Surrogate-model predictions

ML-estimated r2SCAN+rVV10 predicts that Ta(110) (Im-3m) deposited on YSi(001) (Cmcm) has a work of separation of 3.02 J/m². ML-estimated r2SCAN+rVV10 predicts that ZrIr3(110) (Pm-3m) deposited on Mo3Si(110) (Pm-3n) has a work of separation of 6.3 J/m². ML-estimated r2SCAN+rVV10 gives Fm-3m Cu(111) on P4/mmm PdHg(101) a work of separation of 2.62 J/m². ML-estimated r2SCAN+rVV10 predicts that NiSb2(110) (Pnnm) deposited on GeSe(001) (Pnma) (remark: this method failed a lab check: work of separation) has a work of separation of 0.49 J/m².